Within ML-r²SCAN, cubic Os1 Sn1 (Pm-3m, #221) is found to have a phonon-limited resistivity at 300 K of 15.1 μΩ cm.
Within ML-PBEsol + spin-orbit coupling, hexagonal Cr3 Cu3 Sb4 (P63/mmc, #194) is found to have a phonon-limited resistivity at 300 K of 61 μΩ cm.
Within ML-r²SCAN, cubic Fe1 Ni1 (Pm-3m, #221) is found to have a phonon-limited resistivity at 300 K of 3.19 μΩ cm.
Within ML-PBEsol + spin-orbit coupling, EuPdP (P63/mmc) is found to have a phonon-limited resistivity at 300 K of 34.0 μΩ cm.
tetragonal Ag3 Ho12 Mg3 Si9 Sn1 (P4/mmm, #123) was studied in ML-r²SCAN, where its phonon-limited resistivity at 300 K equals 60 μΩ cm.
tetragonal Ag4 Au5 Zn1 (P4/mmm, #123) was studied in ML-PBEsol + spin-orbit coupling, where its phonon-limited resistivity at 300 K equals 5.2 μΩ cm.
Within ML-r²SCAN, Zr6CaTe2 (P-62m) is found to have a phonon-limited resistivity at 300 K of 120 μΩ cm.
TiCdC (P63/mmc) was studied in ML-r²SCAN, where its phonon-limited resistivity at 300 K equals 12.7 μΩ cm.
Within ML-GGA-PBEsol, MgCuZn (Imma) is found to have a phonon-limited resistivity at 300 K of 5.9 μΩ cm.
cubic C8 Pa8 S3 Se1 (F-43m, #216) was studied in ML-r²SCAN, where its phonon-limited resistivity at 300 K equals 125 μΩ cm.
Within ML-r²SCAN, monoclinic Al1 Mn1 Si2 (P21/m, #11) is found to have a phonon-limited resistivity at 300 K of 47 μΩ cm.
orthorhombic Ge1 La1 Sr1 (Pnma, #62) was studied in ML-r²SCAN, where its phonon-limited resistivity at 300 K equals 203 μΩ cm.
Within ML-r²SCAN, Sr2Ti7AlZn4Si17 (Cmcm) is found to have a phonon-limited resistivity at 300 K of 43.3 μΩ cm.
tetragonal Fe1 Ge1 Sm1 (P4/nmm, #129) was studied in ML-r²SCAN, where its phonon-limited resistivity at 300 K equals 90 μΩ cm.
Within ML-r²SCAN, orthorhombic Al4 Au1 Er1 (Cmcm, #63) is found to have a phonon-limited resistivity at 300 K of 21.5 μΩ cm.
Within ML-r²SCAN, cubic C1 Zr1 (Fm-3m, #225) is found to have a phonon-limited resistivity at 300 K of 18.1 μΩ cm.
Within ML-r²SCAN, orthorhombic Ca1 In1 Mg1 Ru1 (Immm, #71) is found to have a phonon-limited resistivity at 300 K of 24.9 μΩ cm.
ZrTiWN4 (P2/m) was studied in ML-r²SCAN, where its phonon-limited resistivity at 300 K equals 62 μΩ cm.
Within ML-r²SCAN, Y4FeGa12 (Im-3m) is found to have a phonon-limited resistivity at 300 K of 30.9 μΩ cm.
Within ML-r²SCAN, rhombohedral B2 Ho1 Si3 (R3m, #160) is found to have a phonon-limited resistivity at 300 K of 18.4 μΩ cm.
Within ML-r²SCAN, monoclinic Al6 Ga1 Ni5 Zr7 (C2/m, #12) is found to have a phonon-limited resistivity at 300 K of 75 μΩ cm.
orthorhombic Mg3 Rh3 Sb2 Sn6 (Pnma, #62) was studied in ML-r²SCAN, where its phonon-limited resistivity at 300 K equals 65 μΩ cm.
tetragonal Bi2 Cr2 Pd7 Pt21 (P4/mmm, #123) was studied in ML-r²SCAN, where its phonon-limited resistivity at 300 K equals 41.2 μΩ cm.
Within ML-PBEsol + spin-orbit coupling, ThPdSi3 (I4mm) is found to have a phonon-limited resistivity at 300 K of 26.6 μΩ cm.
tetragonal Pt3 Sb2 Sc6 Y1 (P-4m2, #115) was studied in ML-r²SCAN, where its phonon-limited resistivity at 300 K equals 94 μΩ cm.
tetragonal Ga3 Si1 (I4/mcm, #140) was studied in ML-r²SCAN, where its phonon-limited resistivity at 300 K equals 16.3 μΩ cm.
hexagonal Ag3 Al2 Rb1 (P6/mmm, #191) was studied in ML-PBEsol + spin-orbit coupling, where its phonon-limited resistivity at 300 K equals 18.9 μΩ cm.
Within ML-GGA-PBEsol, Yb6Zr2Sc (P312) is found to have a phonon-limited resistivity at 300 K of 75 μΩ cm.
tetragonal In5 Ir1 Sr1 (P4/mmm, #123) was studied in ML-r²SCAN, where its phonon-limited resistivity at 300 K equals 16.8 μΩ cm.
Within ML-r²SCAN, orthorhombic Cu4 La3 P4 (Immm, #71) is found to have a phonon-limited resistivity at 300 K of 59 μΩ cm.
Y4AuAl3 (P4/mmm) was studied in ML-GGA-PBEsol, where its phonon-limited resistivity at 300 K equals 41.9 μΩ cm.
NInGe (P63/mmc) was studied in ML-r²SCAN, where its phonon-limited resistivity at 300 K equals 31.0 μΩ cm.